ML-r2SCAN gives hexagonal Hf3Ti [P63/mmc] a ħω_p (intraband, unscreened) of 3.84 eV.
ML-r2SCAN gives orthorhombic Sr2MgCaGe4 [Amm2] a ħω_p (intraband, unscreened) of 2.63 eV.
ML-r2SCAN gives orthorhombic BaYFe4 [Immm] a ħω_p (intraband, unscreened) of 2.58 eV.
ML-r2SCAN gives tetragonal CaPd2Au9 [I-4] a ħω_p (intraband, unscreened) of 4.70 eV.
ML-r2SCAN predicts that hexagonal Sr26ScB4Ir7 [P63/mcm] has a ħω_p (intraband, unscreened) of 1.57 eV.
ML-r2SCAN predicts that YLaMg [I4mm] has a ħω_p (intraband, unscreened) of 2.76 eV.
ML-r2SCAN predicts that monoclinic Cs3CoCuPd3 [Cm] has a ħω_p (intraband, unscreened) of 2.00 eV.
ML-r2SCAN predicts that Y2Pd4In3 [Cmce] has a ħω_p (intraband, unscreened) of 3.50 eV.